{"compound": "Ti6Pd17Ge4Si3", "space_group": "I4/mmm", "system": "neutral Pd vacancy, Pd-rich", "method": "ML-r²SCAN", "formation energy E_f [eV]": 1.0}
{"compound": "NbLa₄Se₄S₂", "space_group": "Pnma, orthorhombic", "method": "ML-r2SCAN+rVV10", "bulk modulus K [GPa]": 73}
{"compound": "amorphous Hf₀.₃₅Si₀.₃₃Ti₀.₂₁Zr₀.₁₁O₂", "method": "ML-r2SCAN+rVV10", "remark": "a learned potential made the glass", "mass density ρ_m [g/cm^3]": 5.4}
{"compound": "AlLaTe₃", "space_group": "P1, triclinic", "system": "Cl_{Te} defect", "method": "ML-HSE06", "remark": "further charges may be stable", "(+/0) charge transition level above the VBM [eV]": 1.5}
{"compound": "As₂TeF₂", "space_group": "C2/m, monoclinic", "method": "ML-r2SCAN+rVV10", "bulk modulus K [GPa]": 20}
{"compound": "MgHgAs8", "space_group": "P21", "method": "ML-r²SCAN", "predicted band-gap energy [eV]": 0.7}
{"compound": "PtP2O6", "space_group": "Pa-3", "system": "(100) surface, from the bulk band edges", "method": "ML-r²SCAN", "VBM depth below vacuum [eV]": 8.0}
{"compound": "TaN(110)/ML MoSSe (Se side down) junction", "method": "ML-r2SCAN+rVV10 with HSE06 band edges", "remark": "this method failed a lab check", "Φ_Bn [eV]": 0.6}
{"compound": "Ge₂Ir₃RhSn₄", "space_group": "P4̄m2, tetragonal", "method": "ML-r²SCAN", "intraband plasma frequency [eV]": 4.2}
{"compound": "Zn₀.₆₂₅Cd₀.₃₇₅S₀.₁₂₅Se₀.₈₇₅–AlAs₀.₁₂₅P₀.₆₈₇₅Sb₀.₁₈₇₅ heterointerface on a (001) ZnSe substrate", "method": "ML-HSE06 + SOC", "remark": "this method failed a lab check", "VBM of the first layer relative to the second layer [eV]": -0.6}
{"compound": "InOHSe", "space_group": "P2₁/m, monoclinic", "method": "ML-r²SCAN", "hole effective mass [mₑ]": 0.8}
{"compound": "Fm-3m BaO(100) on Fd-3m Ge(111), fit 3", "method": "ML-r2SCAN+rVV10 with HSE06 band edges", "VBM of the film relative to the substrate [eV]": -2.3}
{"compound": "BaSi(CO3)2", "space_group": "R-3", "method": "ML-r2SCAN+U", "bulk modulus K [GPa]": 90}
{"compound": "Bi₈As₇P", "space_group": "Pmma, orthorhombic", "method": "ML-r2SCAN+rVV10", "predicted band-gap energy [eV]": 0.0}
{"compound": "PtFe₆PaCaO₁₃", "space_group": "C2/c, monoclinic", "method": "ML-r2SCAN+U", "conduction-band effective mass [mₑ]": 6}
{"compound": "rhombohedral InSe(0001)/RbLaO₂(0001) heterostructure", "method": "ML-r2SCAN+rVV10 with HSE06 band edges", "VBM of the film relative to the substrate [eV]": -0.7}
{"compound": "Tm/ZnTe(001) stack", "method": "ML-r²SCAN", "interfacial energy per unit area (γ_int) [J/m^2]": -1.8}
{"compound": "ReHg₂O₅", "space_group": "P1̄, triclinic", "system": "Hᵢ defect", "method": "an ML model of the study of a defect (r2SCAN, against HSE06's band edges, with one trapped carrier's self-interaction removed)", "remark": "further charges may be stable", "ΔE_f of the defect at midgap under optimal growth conditions for its formation [eV]": 0.5}
{"compound": "NiCoGeAs", "space_group": "Pmn2₁, orthorhombic", "method": "ML-r2SCAN+rVV10", "bulk modulus K [GPa]": 162}
{"compound": "amorphous Si74Ti26 oxide", "method": "ML-r2SCAN with HSE06's shift", "remark": "a learned potential made the glass; this method failed a lab check", "predicted E_g (Tauc) [eV]": 4.9}
{"compound": "CaBi₂/ZnTe(001) stack", "method": "ML-r²SCAN", "interfacial energy per unit area (γ_int) [J/m^2]": -0.6}
{"compound": "film of RbHoS₂(0001) on monoclinic Ga₂O₃(100)", "method": "ML-r2SCAN+rVV10", "remark": "this method failed a lab check", "work per unit area to separate the interface into two free surfaces [J/m^2]": 0.2}
{"compound": "LaIr₂/Ga₂AsSb(001) stack", "method": "ML-r2SCAN with HSE06 band edges", "remark": "this method failed a lab check", "Φ_Bn [eV]": -0.1}
{"compound": "MgB₂C₂", "space_group": "I4/mcm, tetragonal", "system": "Mgᵢ defect, at the chemical potential limit most favorable to the defect", "method": "ML-r2SCAN with HSE06 band edges", "remark": "further charges may be stable", "formation energy with the Fermi level at midgap [eV]": 1.6}
{"compound": "IrRu₃V₄", "space_group": "Pmmm, orthorhombic", "system": "one ruthenium and one vanadium atom with their lattice sites swapped, charge: 0", "method": "ML-r²SCAN", "antisite pair formation energy (nearby sites) [eV]": 0.2}
{"compound": "CdS₁₋ₓSeₓ (x = 0.625)–Al₀.₆₂₅Ga₀.₃₇₅As₀.₃₇₅Sb₀.₆₂₅ heterointerface on a (001) InP₀.₈₇₅Sb₀.₁₂₅ substrate", "method": "ML-HSE06 + SOC", "remark": "this method failed a lab check", "VBM of the first layer relative to the second layer [eV]": -1.3}
{"compound": "In₆NaSb₆", "space_group": "R3̄m, rhombohedral", "method": "ML-HSE06", "predicted band-gap energy [eV]": 0.0}
{"compound": "strontium magnesium fluoride", "space_group": "Cmc2₁, orthorhombic", "system": "Ce_{Mg} defect", "method": "ML-r2SCAN with HSE06 band edges", "remark": "further charges may be stable", "(+/0) charge transition level above the VBM [eV]": 7.8}
{"compound": "Be₂W₂C₃ (0001) surface", "space_group": "P6₃/mmc, hexagonal", "method": "ML-r²SCAN", "E_vac − E_F [eV]": 3.5}
{"compound": "Ir₃Co on a HfO₂ substrate, interfacial oxygen 4.5 nm⁻²", "method": "ML-r²SCAN", "remark": "a learned potential made the glass", "unrelaxed W_sep [J/m^2]": 2.1}
{"compound": "Hf₉Ru₄La₁₁ (100) surface", "space_group": "Cmmm, orthorhombic", "method": "ML-r²SCAN", "E_vac − E_F [eV]": 2.6}
{"compound": "BiRbK₂Br₄Cl₂", "space_group": "P1̄, triclinic", "method": "ML-HSE06", "predicted band-gap energy [eV]": 4.4}